According to ML-r2SCAN+U, Co8Sn5Bi4Pb3O30 in R3 (at 300 K) has a kL (no isotope scattering) of 1.69 W m-1 K-1.
At the ML-r²SCAN level, Al2ZnGeN4 in I-42m, no. 121 (temperature: 300) shows a κL (avg., isotopically pure, 300 K, r2SCAN-BTE) of 88 W m-1 K-1.
According to ML-r2SCAN+U, TiMn2Sr3O9 in P-3m1, no. 164 (absolute temperature 300 K) has a kL (no isotope scattering) of 8.2 W m-1 K-1.
At the ML-r²SCAN level, Ge3N4 in P6_3/m, no. 176 (temperature: 300) shows a κL (avg., isotopically pure, 300 K, r2SCAN-BTE) of 72 W m-1 K-1.
According to ML-r²SCAN, ZnBaLiKF6 in F-43m, no. 216 has a κL (avg., isotopically pure, 300 K, r2SCAN-BTE) of 1.78 W m-1 K-1.
At the ML-r2SCAN+rVV10 level, SnCdTl2Te4 in P2_13, no. 198 (absolute temperature 300 K) shows a kL (no isotope scattering) of 0.269 W m-1 K-1.
At the ML-r2SCAN+rVV10 level, AlZn2AgSe4 in R32, no. 155 shows a κL (avg., isotopically pure, 300 K, r2SCAN-BTE) of 1.45 W m-1 K-1.
At the ML-r2SCAN+rVV10 level, RbNbS3 in Cmc21 (at 300 K) shows a kL (no isotope scattering) of 1.21 W m-1 K-1.
According to ML-r²SCAN, ordered MgTe0.8S0.2 in I4/m, no. 87 (absolute temperature 300 K) has a kL (no isotope scattering) of 2.22 W m-1 K-1.
At the ML-r²SCAN level, La3Al7B6S12O12 in P1 shows a κL (avg., isotopically pure, 300 K, r2SCAN-BTE) of 2.54 W m-1 K-1.
At the ML-r2SCAN+rVV10 level, Ba4GeP4 in P4_2/nmc, no. 137 (temperature: 300) shows a κL (avg., isotopically pure, 300 K, r2SCAN-BTE) of 1.96 W m-1 K-1.
According to ML-r²SCAN, CuBa2TeO6 in I4/mmm, no. 139 (absolute temperature 300 K) has a kL (no isotope scattering) of 3.7 W m-1 K-1.